Surrogate-model predictions

{"formula": "Pnma FeB(110) on R-3m RbLaS2(10-14)", "xc": "ML-estimated r²SCAN+rVV10", "remark": "this method failed a lab check: work of separation", "work of separation [J/m²]": 0.6}
{"formula": "tetragonal dimolybdenum boride (001) on top of orthorhombic perovskite neodymium scandate (001)", "xc": "ML-estimated r²SCAN+rVV10", "remark": "this method failed a lab check: work of separation", "work of separation [J/m²]": 2.3}
{"formula": "hexagonal BaAgP(10-10) on top of monoclinic CaGa4O7(100)", "xc": "ML-estimated r²SCAN+rVV10", "work of separation [J/m²]": 0.96}
{"formula": "fcc copper(111) on top of cubic cadmium telluride (100)", "xc": "ML-estimated r²SCAN+rVV10", "remark": "this method failed a lab check: work of separation", "work of separation [J/m²]": 1.09}
{"formula": "lead(001) on TaN-terminated ditantalum nitride (−12−11) (ε-Fe2N type)", "xc": "ML-estimated r²SCAN+rVV10", "remark": "this method has passed no lab check, and failed one on pairs that react", "work of separation [J/m²]": 1.83}
{"formula": "P42/mnm MoO2(101) on Pnma Pd3B(001)", "xc": "ML-estimated r²SCAN+rVV10", "work of separation [J/m²]": 2.08}
{"formula": "Fd-3m HfW2(100) on R-3c LaCuO3(01-12)", "xc": "ML-estimated r²SCAN+rVV10", "work of separation [J/m²]": 8.19}
{"formula": "hexagonal nickel antimonide (0001) on top of hexagonal vanadium aluminum carbide (0001)", "xc": "ML-estimated r²SCAN+rVV10", "work of separation [J/m²]": 4.38}
{"formula": "Fd-3m ZrMo2(100) on I4/mmm NbGa3(001)", "xc": "ML-estimated r²SCAN+rVV10", "work of separation [J/m²]": 4.26}
{"formula": "L12 TmIn3(100) on top of cubic barium zirconate (100)", "xc": "ML-estimated r²SCAN+rVV10", "remark": "this method failed a lab check: work of separation", "work of separation [J/m²]": 1.23}
{"formula": "tetragonal tungsten disilicide (101) on top of NaCl-type indium monotelluride (110)", "xc": "ML-estimated r²SCAN+rVV10", "work of separation [J/m²]": 1.51}
{"formula": "Cmcm TiSi2(010) on Pna21 MgGeN2(010)", "xc": "ML-estimated r²SCAN+rVV10", "remark": "this method failed a lab check: work of separation", "work of separation [J/m²]": 2.11}
{"formula": "Pa-3 PdSb2(100) on Ccce AuSn4(010)", "xc": "ML-estimated r²SCAN+rVV10", "work of separation [J/m²]": 0.88}
{"formula": "I-4 ZnAl2Te4(100) on Fm-3m GeTe(100)", "xc": "ML-estimated r²SCAN+rVV10", "work of separation [J/m²]": 0.24}
{"formula": "P4/mmm CuAu(110) on Fd-3m YRh2(100)", "xc": "ML-estimated r²SCAN+rVV10", "work of separation [J/m²]": 3.23}
{"formula": "tetragonal HfSiS(001) on top of hexagonal CaIn2P2(0001)", "xc": "ML-estimated r²SCAN+rVV10", "remark": "this method failed a lab check: work of separation", "work of separation [J/m²]": 0.92}
{"formula": "orthorhombic calcium chloride (100) on top of tetragonal copper indium sulfide (101)", "xc": "ML-estimated r²SCAN+rVV10", "work of separation [J/m²]": 0.51}
{"formula": "monoclinic Ba3P14(010) on top of CaFe2O4-type strontium yttrium oxide (001)", "xc": "ML-estimated r²SCAN+rVV10", "work of separation [J/m²]": 0.93}
{"formula": "cubic cobalt monosilicide (110) on top of cubic SnF3(110)", "xc": "ML-estimated r²SCAN+rVV10", "remark": "this method failed a lab check: work of separation", "work of separation [J/m²]": 1.59}
{"formula": "A15 Nb3Au(110) on top of hexagonal molybdenum monocarbide (10-10)", "xc": "ML-estimated r²SCAN+rVV10", "work of separation [J/m²]": 5.74}
{"formula": "tetragonal Mn2Au(103) on top of tetragonal tin(101)", "xc": "ML-estimated r²SCAN+rVV10", "work of separation [J/m²]": 1.91}
{"formula": "cubic beryllium sulfide (111)B on top of trigonal Hf2N2S(0001)", "xc": "ML-estimated r²SCAN+rVV10", "work of separation [J/m²]": 1.34}
{"formula": "α-Al(100) on top of face-centered cubic silver(100)", "xc": "ML-estimated r²SCAN+rVV10", "work of separation [J/m²]": 2.29}
{"formula": "fcc copper(100) on top of cubic niobium-germanium(100)", "xc": "ML-estimated r²SCAN+rVV10", "work of separation [J/m²]": 3.67}